## monolayer PtTe₂ contacted by Cd(101̄0)
ML-r²SCAN+rVV10 with HSE06 band edges results
remark: this method failed a lab check
n-type SBH: 0.7 eV

## Gd2CrSbO7 [P212121]
ML-r²SCAN+U and HSE06 results
ε(0): 16

## monolayer PdSe₂ contacted by RhTe₂
ML-r²SCAN+rVV10 results
unrelaxed work of separation W_sep: 0.3 J m-2

## amorphous Y₀.₆₈P₀.₂W₀.₁₂O₁.₈₈
ML-r²SCAN+rVV10 results
remark: a learned potential made the glass
formation energy per atom (E_form): -3.4 eV per atom

## Na4ZnSi2O7 [Cc]
ML-r²SCAN+U, with HSE06's ε∞ results
ε(0): 6.2

## BaSiTe₂ (101) surface [P4̄2₁m, No. 113]
ML-r²SCAN+rVV10 results
ionization energy: 4.4 eV

## MgTaVRh3Sb3 [Cm]
ML-r2SCAN meta-GGA results
remark: without LO-TO splitting
maximum zone-center phonon frequency (no LO-TO splitting): 278 cm⁻¹

## Li₈As₂Te [C222₁, No. 20]
ML-r²SCAN+rVV10 results
conduction-band effective mass: 0.4 mₑ

## Cs2AgVTe4 [Fddd], (111) surface
ML-r²SCAN+rVV10 results
γ_surf: 0.2 J m-2

## SrSnAs₂ (111) surface [I4/mcm, No. 140]
ML-r²SCAN+rVV10 results
ionization energy: 4.1 eV

## Ba₃Sr₃Sc₂P₆ [Pnma, No. 62]
ML-r²SCAN+rVV10 results
mh*: 1.5 mₑ

## monolayer BiOBr contacted by IrO₂(110)
ML-r²SCAN+rVV10 results
unrelaxed work of separation W_sep: 0.7 J m-2

## Tl3Er7In6Te24 [R-3]
ML-HSE06 hybrid DFT results
remark: 4f levels left out
predicted band-gap energy: 1.0 eV

## CuTaNbO₆ [R3, No. 146]
ML-HSE06 hybrid DFT results
predicted band-gap energy: 3.3 eV

## Ba₅Ta₄O₁₅ (101̄0) surface [P3̄m1, No. 164], from the bulk band edges
ML-HSE06 hybrid DFT results
ionization energy: 6.3 eV

## Ir₂CuB₂ [I4/mmm, No. 139]
ML-r2SCAN meta-GGA results
shear modulus: 112 GPa

## Ni₃Ge/InP(001) contact
ML-r²SCAN with HSE06 band edges results
remark: this method failed a lab check
n-type SBH: 0.4 eV

## H₄Ta₃NbO₁₂ [R3, No. 146], paired Nb-on-Ta and Ta-on-Nb antisites, charge: 0
ML-r2SCAN meta-GGA results
swap energy ΔE_swap for two nearby atoms: 0.0 eV

## Cs₂S₃(010) [Cmc2₁] on a SnO₂(110) [P4₂/mnm] substrate
ML-r²SCAN+rVV10 with HSE06 band edges results
valence band offset of Cs₂S₃ with respect to SnO₂: 2.7 eV

## GdB₆/AlN(0001) contact
ML-r²SCAN with HSE06 band edges results
remark: this method failed a lab check; 4f levels left out
n-type SBH: 1.8 eV

## monolayer Bi₂Se₃ contacted by As(011̄2)
ML-r²SCAN+rVV10 with HSE06 band edges results
remark: this method failed a lab check
n-type SBH: -0.7 eV

## monolayer MoSSe (Se side down) contacted by TiN(100)
ML-r²SCAN+rVV10 results
unrelaxed work of separation W_sep: 0.6 J m-2

## InSnGeAs (112̄6) surface [R3m, No. 160]
ML-r²SCAN+rVV10 results
γ_surf: 0.8 J m-2

## SrY₂O₄ (strontium yttrate) [Cmcm, No. 63]
ML-r2SCAN meta-GGA results
electronic dielectric permittivity εel (r2SCAN meta-GGA): 3.8

## SrCuCrS₃ [P2₁/m, No. 11]
ML-r2SCAN meta-GGA results
conduction-band effective mass: 2.3 mₑ

## amorphous Si62Al38 oxynitride with 20% N
ML-r²SCAN with HSE06's shift results
remark: a learned potential made the glass; this method failed a lab check
predicted Tauc optical gap: 5.8 eV

## Sr₂Zr₁₂Bi₄P₅ [R3m, No. 160]
ML-r2SCAN meta-GGA results
predicted band-gap energy: 0.0 eV

## HoIrGe₂ (103) surface [Immm, No. 71]
ML-r2SCAN meta-GGA results
γ_surf: 1.3 J m-2

## HfSc₃Mn₂Si₆Bi₄ (100) surface [Pm, No. 6]
ML-r2SCAN meta-GGA results
γ_surf: 0.5 J m-2

## RhGeAs [P2₁/c, No. 14]
ML-r²SCAN+rVV10 results
shear modulus: 81 GPa

## GeTe (germanium(II) telluride) [F4̄3m, No. 216], paired Ge-on-Te and Te-on-Ge antisites, charge: 0
ML-r2SCAN meta-GGA results
swap energy ΔE_swap for two nearby atoms: 1.2 eV

## BaNb3AgF23 [C2]
ML-HSE06 hybrid DFT results
predicted band-gap energy: 2.7 eV